a-Fe96P4 by ML-DFT (r2SCAN) (remark: a learned potential made the glass; the modulus is about 15% above a fully relaxed glass's) → Young's modulus 147 GPa
melt-quenched amorphous 76.5ZrO2–12.3Ga2O3–11.1Nb2O5 (mol%) by ML-r2SCAN+rVV10 (remark: a learned potential made the glass) → Young's modulus 124 GPa
melt-quenched amorphous In52Sb13Se25S10 by ML-r2SCAN+rVV10 (remark: a learned potential made the glass) → Young's modulus 39 GPa
melt-quenched amorphous Si26Se74 by ML-r2SCAN+rVV10 (remark: a learned potential made the glass) → Young's modulus 11 GPa
melt-quenched amorphous 55Al2O3–33.3SrO–11.7B2O3 (mol%) by ML-r2SCAN+rVV10 (remark: a learned potential made the glass) → Young's modulus 91 GPa
melt-quenched amorphous Mg0.83Al0.17O0.383N0.468 by ML-r2SCAN+rVV10 (remark: a learned potential made the glass) → Young's modulus 128 GPa
amorphous Si55Ca27Nb18 oxide by ML-r2SCAN+rVV10 (remark: a learned potential made the glass) → Young's modulus 66 GPa
melt-quenched amorphous Si0.74Sr0.15Ge0.11O1.044N0.538 by ML-r2SCAN+rVV10 (remark: a learned potential made the glass) → Young's modulus 101 GPa
melt-quenched amorphous 36.1Nb2O5–63.9HfO2 (mol%) by ML-r2SCAN+rVV10 (remark: a learned potential made the glass) → Young's modulus 99 GPa
a-Co83B10P7 by ML-DFT (r2SCAN) (remark: a learned potential made the glass; the modulus is about 15% above a fully relaxed glass's) → Young's modulus 162 GPa
amorphous Ta63Si28Hf9 oxide by ML-r2SCAN+rVV10 (remark: a learned potential made the glass) → Young's modulus 83 GPa
melt-quenched amorphous Si0.78Zn0.22O1.273N0.338 by ML-r2SCAN+rVV10 (remark: a learned potential made the glass) → Young's modulus 92 GPa